ML-r2SCAN meta-GGA predicts that cubic Al27P26N in F-43m has a mean LO phonon frequency ωLO of 64.1 meV.

ML-r2SCAN+rVV10 and r2SCAN predicts that tetragonal thulium oxide iodide (TmOI) in P4/nmm has a mean LO phonon frequency ωLO of 29.9 meV.

ML-r2SCAN meta-GGA gives monoclinic tristrontium diarsenate (Sr3(AsO4)2) in P2_1/c a mean LO phonon frequency ωLO of 42.0 meV.

ML-r2SCAN+rVV10 and r2SCAN predicts that Ag2CdSiS3O in Cm has a mean LO phonon frequency ωLO of 31.0 meV.

ML-r2SCAN meta-GGA predicts that triclinic Zn2Sb2O7 in P-1 has a mean LO phonon frequency ωLO of 60.6 meV.

ML-r2SCAN meta-GGA predicts that In4Hf3O12 in P-1 has a mean LO phonon frequency ωLO of 64.2 meV.

ML-r2SCAN meta-GGA gives tetragonal NaAuI4 in I4/mcm a mean LO phonon frequency ωLO of 12.0 meV.

ML-r2SCAN+rVV10 and r2SCAN predicts that tetragonal Mg2InGa2BSe8 in I-4 has a mean LO phonon frequency ωLO of 30.4 meV.